Machine-learning estimates, not calculations

Q: What does ML-estimated r²SCAN+rVV10 give for P63/mmc Ti2GaC(0001) on Fm-3m ThN(100)?
A: The separation work is 2.39 J/m².

Q: What does ML-estimated r²SCAN+rVV10 give for CoPt(001) [P4/mmm]/V3B4(001) [Immm]?
A: The separation work is 4.73 J/m².